Estimates for ideal, clean interfaces

According to ML-predicted r²SCAN+rVV10, cubic Nb3Sn(100) on hexagonal Si3N4(10-10) (remark: this method failed a lab check: work of separation) has a work of separation of 2.79 J/m². At the ML-predicted r²SCAN+rVV10 level, Cd(0001) on Zr-ended Zr2SnC(0001) (211 MAX structure) (remark: this method has passed no lab check, and failed one on pairs that react) shows a work of separation of 2.65 J/m². At the ML-predicted r²SCAN+rVV10 level, trigonal Se(10-10) on monoclinic Ga2Se3(010) shows a work of separation of 0.29 J/m². At the ML-predicted r²SCAN+rVV10 level, orthorhombic BeSiN2(010) on cubic ThNiSn(110) shows a work of separation of 1.87 J/m². At the ML-predicted r²SCAN+rVV10 level, orthorhombic BaCu2Se2(001) on hexagonal BeO(11-20) shows a work of separation of 0.66 J/m². At the ML-predicted r²SCAN+rVV10 level, P6322 BaAl2O4(0001) on Fm-3m SrO(100) shows a work of separation of 1.53 J/m². According to ML-predicted r²SCAN+rVV10, the PtSi(011)–Nb(110) interface (remark: this method has passed no lab check, and failed one on pairs that react) has a work of separation of 3.63 J/m². According to ML-predicted r²SCAN+rVV10, cubic Ta(111) on cubic Ag(111) has a work of separation of 2.74 J/m².